Machine-learning estimates, not calculations

[estimated HSE06] theta-alumina, (Ni_Al–Zn_Al) defect complex: binding energy (positive if they attract) (Ni_Al(0) + Zn_Al(0) → Ni_Al–Zn_Al(0)) = 0.48 eV
[ML-predicted HSE06] low quartz (silica), (Ga_Si–Sc_Si) defect complex: binding energy (positive if they attract) (Ga_Si(-1) + Sc_Si(-1) → Ga_Si–Sc_Si(-2)) = -1.21 eV
[surrogate HSE06] hafnium oxide (HfO2) in Pca21, orthorhombic, (B_Hf–W_Hf) defect complex: binding energy (positive if they attract) (Fermi level at mid-gap) = 1.02 eV
[ML-predicted HSE06] antiferrodistortive strontium titanate, (In_Sr–P_O) defect complex: binding energy (positive if they attract) (In_Sr(+1) + P_O(+3) → In_Sr–P_O(+4)) = 0.7 eV